ML estimates.

BaFeRuS$_6$ (P312) was studied in ML-r2SCAN+U, where its maximum local spin magnetic moment μ$_{spin}$ within a sphere equals 2.23 μB.

Mn$_2$GeO$_2$F$_2$ (P$\bar{4}$m2) was studied in ML-DFT-r2SCAN, where its maximum local spin magnetic moment μ$_{spin}$ within a sphere equals 4.07 μB.

Within ML-DFT-r2SCAN, Np3Mn3V3In6S20 (Imma) is found to have a maximum local spin magnetic moment μ$_{spin}$ within a sphere of 4.11 μB.

Within ML-DFT-r2SCAN, La$_4$ZrCo$_5$ (P4/mmm) is found to have a maximum local spin magnetic moment μ$_{spin}$ within a sphere of 1.50 μB.